Estimates, from a fitted model

# ML-estimated band gap E_g [eV]; ML-estimated T_m [K]
AgGa0.1Al0.9O2, 3.16, 1702
RbMgCl2.4F0.6, 8.53, 909
La0.47Y0.53H3 (#225), 2.24, 1329
Na2Pb3C3O9F2, 4.33, 1065
Ba2YAlTe5 (#36), 1.47, 1423
Ga0.89B0.11N, 3.54, 1976
KIn3Se5, 2.09, 1039
YAgO2, 3.69, 2044
RbNiCl2.88Br0.12 (#194), 3.32, 975
Re2Bi3Te4S3Cl27, 1.67, 501
MnSi2P2O10 (P21/c), 6.08, 1219
Ca9Ge4PbO6, 1.12, 1639
KCrZrS4 (#227), 1.26, 1455
Sm0.71K2.29Te4, 0.96, 985
Hg2O3, 2.02, 709
Sn0.99In0.018Sb0.002Ga0.02Te, 0.26, 947
LaMgAsO, 1.87, 2002
Y4N2S2.8O0.2, 2.36, 1994
Ge2As1.9P0.1Te5, 0.63, 718
Rb0.84Cs0.16Lu7Se11, 1.78, 1908
Er4Ge2Te3O7 (I41/amd), 1.93, 1741
TlAlTe2, 1.27, 1146
NdAlSe3, 1.98, 1391
Li4Pb3C4Br4O4 (Pbcn), 3.62, 772
V1.96P0.04PbO6, 2.65, 1157
MgNa2Br4, 6.11, 806
AsOsO, 1.51, 1675
K2In3AgS6 (C2/c), 2.29, 1080
CeGa2RuO6, 1.62, 1689
In1.5Tm0.5HgSe4, 1.35, 1162
SnH9C4Cl2.85Br0.15, 4.56, 296
K3B3H4S8, 4.03, 581